# Neural-network predictions for known or invented materials

When Hf2Zr4Hg6H6Pt5 in Immm is calculated with ML-r2SCAN meta-GGA, the luminous transmittance of a 10 nm thick film is 23 %.
We ran ML-r2SCAN meta-GGA on Rb2O in Pn-3m and found that its net spin moment is 0.00 Bohr magnetons per atom.
When Ba8Ge4PtRh in Pc is calculated with ML-r2SCAN meta-GGA, the imaginary part of the interband dielectric function at 1 eV is 13.
We ran ML-r2SCAN meta-GGA on YCo3Zn4 in P4/mmm and found that its imaginary part of the interband dielectric function at 0.5 eV is 66.
We ran ML-r2SCAN meta-GGA on Mn5Si in Cmmm and found that its fractional change in magnetic moment per fractional change in volume is 1.1.
When Ni(111) on IrSi(011) (MnP structure) is calculated with ML-r2SCAN+rVV10 (remark: this method failed a lab check), the min(W_sep, 2γ_metal) is 3.8 J/m^2.
We ran ML-r2SCAN+U on Sr4FeNO8 in Cmmm and found that its average sound velocity is 3.9 km/s.
We ran ML-r2SCAN meta-GGA on Bi5Nb3O15 in C2/c and found that its elastic modulus is 125 GPa.
We ran ML-r2SCAN meta-GGA on Au3Pt4 in Immm and found that its universal elastic anisotropy (AU) is 1.0.
We ran ML-r2SCAN shifted to the HSE06 gap on Mg6HfO8 in Fm-3m and found that its refractive index at a wavelength of 589 nm is 1.8.
We ran ML-r2SCAN meta-GGA on TbSc3Se2 in C2/m and found that its average volume per atom is 23 A^3/atom.
We ran ML-r2SCAN meta-GGA on Sc3BAu in Pm-3m and found that its elastic modulus is 147 GPa.